| Formula | Symmetry | Case | Method | Remark | Result |
|---|---|---|---|---|---|
| Zr4Hf15Cu | P4/mmm | - | ML-DFT-r2SCAN | - | plasma frequency 3.18 eV |
| CuAlP2Se6 | R3 | Sb on Se's site | ML-DFT-HSE06 | further charges may be stable | transition level above valence band (+1/0) 0.70 eV |
| lanthanum ruthenium copper carbide La2RuCuC | P4/mmm, #123 | - | ML-DFT-r2SCAN | - | shear modulus 40.6 GPa |
| (Nd,Ta)Ox-inserted amorphous SiO2/HfO2 (inserted cations: 75% Nd, 25% Ta) | - | - | ML-DFT-r2SCAN | a learned potential made the glass; this method failed a lab check; the HfO2 is largely crystalline | threshold shift -0.426 V |
| MgHgNBr | P2/m, #10 | - | ML-r2SCAN+rVV10 | - | predicted band gap 2.14 eV |
| PbZrxTi1−xO3 (x = 0.25)/KTaxNb1−xO3 (x = 0.5), strained to SrTiO3 (001) | - | - | an ML model of a dielectric-dependent hybrid + spin-orbit coupling | this method failed a lab check | hole barrier from the first layer into the second 1.17 eV |
| SnS monolayer in contact with Nb2CS2 | - | - | ML-r2SCAN+rVV10 | - | unrelaxed work of separation 0.41 J/m² |
| amorphous Si-P-W-O (cation ratio Si:P:W = 45:28:27) | - | - | ML-r2SCAN+rVV10 | a learned potential made the glass | formation energy -2.49 eV/atom |
| amorphous Fe-B-Co-Si (28 at.% B, 18 at.% Co and 18 at.% Si, balance Fe) | - | - | ML-DFT-r2SCAN | a learned potential made the glass | density 6.67 g/cm³ |
| titanium tantalum carbide TiTa2C3 | I4/mmm, #139 | (101)-oriented surface | ML-DFT-r2SCAN | - | work function 3.19 eV |
| Tl-doped hcp-Co at 750 K | - | - | ML-DFT-r2SCAN | - | free energy of segregation to grain boundaries -0.82 eV |
| NdNiBN | P4/nmm | neutral Nd vacancy, Nd-rich | ML-r2SCAN+rVV10 | - | defect formation energy 4.51 eV |
| Al (110)/RbSmSe2 (10-14) interface, fit 2 | - | - | ML-r2SCAN+rVV10 with HSE06 band edges | this method failed a lab check; 4f levels left out | electron barrier 0.64 eV |
| Ba-Pd-Pt compound Ba8Pd2Pt | C2/m, #12 | - | ML-r2SCAN+rVV10 | - | energy of formation -0.38 eV/atom |
| δ-NbN (100)/BaO (100) interface, fit 2 | - | - | ML-r2SCAN+rVV10 with HSE06 band edges | this method failed a lab check | electron barrier 0.30 eV |
| FrMnF3 | R-3m | - | ML-r2SCAN+U | - | predicted band gap 4.04 eV |
| Bi(0001) on OsB2(210) (ruthenium diboride structure) | - | - | ML-r2SCAN+rVV10 | this method failed a lab check | work of separation 1.16 J/m² |
| amorphous Fe-B-Hf (24 at.% B and 11 at.% Hf, balance Fe) | - | - | ML-DFT-r2SCAN | a learned potential made the glass; the modulus is about 15% above a fully relaxed glass's | Young's modulus 170 GPa |
| nickel gallium arsenide Ni8GaAs2 | Immm, #71 | (107)-oriented surface | ML-DFT-r2SCAN | - | work function 4.80 eV |
| yttrium bismuth rhodium telluride Y6Bi2RhTe3 | C2/m, #12 | (20-1)-oriented surface | ML-r2SCAN+rVV10 | - | work function 3.64 eV |
| amorphous Te-Se-Sb-Al (26 at.% Se, 21 at.% Sb and 11 at.% Al, balance Te) | - | - | ML-r2SCAN+D3 | a learned potential made the glass | formation energy -0.21 eV/atom |
| copper cadmium indium sulfide CuCdInS3 | Cm, #8 | absolute temperature 300 K | ML-DFT-r2SCAN | - | isotopically pure lattice thermal conductivity 6.4 W/(m K) |
| strontium platinum oxide Sr2PtO4 | C2/m, #12 | - | ML-r2SCAN+U | - | energy of formation -2.12 eV/atom |
| amorphous Sr-Y-Si-Ti-O (cation ratio Sr:Y:Si:Ti = 41:35:13:11) | - | - | ML-DFT-r2SCAN | a learned potential made the glass | predicted gap with tail states 3.62 eV |
| radium vanadium fluoride RaVF5 | P212121, #19 | - | ML-DFT-HSE06 | - | electronic permittivity 2.40 |
| cesium barium iridium oxide Cs5Ba4Ir4O16 | P-1, #2 | (001)-oriented surface | ML-r2SCAN+rVV10 | - | surface energy 0.32 J/m2 |
| zinc germanium diphosphide | I-42d, #122 | substitutional antimony on the germanium site (SbGe) | ML-DFT-HSE06 | further charges may be stable | transition level above valence band (+1/0) 1.56 eV |
| Rb2SnCl6 (110) with a LiBr (100) overlayer | - | - | ML-r2SCAN+rVV10 with HSE06 band edges | - | valence offset (film less substrate) 1.46 eV |
| amorphous ITZO (In:Sn:Zn = 90:5:5) | - | - | ML-DFT-r2SCAN | a learned potential made the glass | static dielectric constant 16.0 |
| elemental bismuth-II | - | yttrium dissolved at low concentration | ML-r2SCAN+rVV10 | - | heat of solution from its element -1.32 eV |
| SrBi2Ta2O9 (100) with a BaS (100) overlayer | - | - | ML-r2SCAN+rVV10 with HSE06 band edges | - | valence offset (film less substrate) 1.30 eV |
| ordered CdSe0.75S0.25 | P-43m, #215 | - | ML-G0W0 with spin-orbit coupling | - | predicted band gap 1.79 eV |